Machine-learning estimates, not calculations

P-6m2 WC(11-20) on Fd-3m ZnAl2O4(111); estimated r²SCAN+rVV10 (remark: this method failed a lab check: work of separation); W_sep: 3.31 J/m^2